Machine-learning estimates, not calculations

Within ML-r2SCAN+rVV10, cubic MgSe2(110) on trigonal BeF2(10-11) is found to have a work of separation per unit area of 1.03 J/m2. Within ML-r2SCAN+rVV10, orthorhombic NbB(010) on tetragonal CrO2(100) is found to have a work of separation per unit area of 3.36 J/m2. P63/mcm Zr5Ge3(10-10) on P63/mmc MoS2(0001) was studied in ML-r2SCAN+rVV10 (remark: this method failed a lab check: work of separation), where its work of separation per unit area equals 1.91 J/m2. Within ML-r2SCAN+rVV10, Fm-3m Pt(100) on I4/mmm Ba2ZnN2(001) (remark: this method failed a lab check: work of separation) is found to have a work of separation per unit area of 1.72 J/m2. Within ML-r2SCAN+rVV10, tetragonal YSi2(101) on hexagonal Mo2GaC(0001) is found to have a work of separation per unit area of 3.95 J/m2. Within ML-r2SCAN+rVV10, perovskite GdScO3(110) on rhombohedral ZnSnF6(01-12) is found to have a work of separation per unit area of 1.51 J/m2. Pb(111) on IrO2(100) (rutile structure) was studied in ML-r2SCAN+rVV10 (remark: this method has passed no lab check, and failed one on pairs that react), where its interface separation energy equals 1.81 J/m2. Within ML-r2SCAN+rVV10, trigonal SrZn2P2(10-11) on orthorhombic LiC(112) is found to have a work of separation per unit area of 0.8 J/m2. Within ML-r2SCAN+rVV10, hexagonal Pt2Si3(0001) on hexagonal Tc(10-10) is found to have a work of separation per unit area of 3.78 J/m2. Within ML-r2SCAN+rVV10, cubic RuAl(110) on rhombohedral BiI3(01-12) (remark: this method failed a lab check: work of separation) is found to have a work of separation per unit area of 1.32 J/m2. orthorhombic AuSn4(010) on tetragonal HgCdTe2(001) [zincblende (100)] was studied in ML-r2SCAN+rVV10 (remark: this method failed a lab check: work of separation), where its work of separation per unit area equals 0.41 J/m2. tetragonal Ba2Nb5O9(001) on zinc-blende BeTe(110) was studied in ML-r2SCAN+rVV10 (remark: this method failed a lab check: work of separation), where its work of separation per unit area equals 0.74 J/m2. cubic YPt3(110) on fcc Au(100) was studied in ML-r2SCAN+rVV10, where its work of separation per unit area equals 3.32 J/m2. hexagonal TiSe(10-10) on cubic LaSb(100) was studied in ML-r2SCAN+rVV10, where its work of separation per unit area equals 0.83 J/m2. perovskite Ti3AlC(100) on cubic RuAl(100) was studied in ML-r2SCAN+rVV10, where its work of separation per unit area equals 7.25 J/m2. R-3m Ti8C5(01-12) on I-4 ZnAl2Te4(100) was studied in ML-r2SCAN+rVV10 (remark: this method failed a lab check: work of separation), where its work of separation per unit area equals 1.32 J/m2. Within ML-r2SCAN+rVV10, rhombohedral RbPrSe2(0001) on orthorhombic Sn2S3(001) is found to have a work of separation per unit area of 0.37 J/m2. Within ML-r2SCAN+rVV10, the C54-type TiSi2(010)–Ni(111) interface (remark: this method has passed no lab check, and failed one on pairs that react) is found to have an interface separation energy of 4.11 J/m2. Within ML-r2SCAN+rVV10, fcc Cu(111) on hexagonal CdSe(0001)B (remark: this method failed a lab check: work of separation) is found to have a work of separation per unit area of 1.48 J/m2. Within ML-r2SCAN+rVV10, the O-terminated PdCoO2(0001)–Hf(0001) interface (remark: this method has passed no lab check, and failed one on pairs that react) is found to have an interface separation energy of 6.1 J/m2. Within ML-r2SCAN+rVV10, fcc Cu(111) on hexagonal MnAs(10-10) is found to have a work of separation per unit area of 1.98 J/m2. tetragonal Cr5B3(112) on rhombohedral HgIn(10-14) was studied in ML-r2SCAN+rVV10, where its work of separation per unit area equals 2.66 J/m2. Pm-3m BaMoO3(100) on I4/mmm Pt2Si(100) was studied in ML-r2SCAN+rVV10, where its work of separation per unit area equals 1.77 J/m2. Within ML-r2SCAN+rVV10, cubic MgTe2(100) on trigonal CdAs2O6(10-12) is found to have a work of separation per unit area of 1.01 J/m2.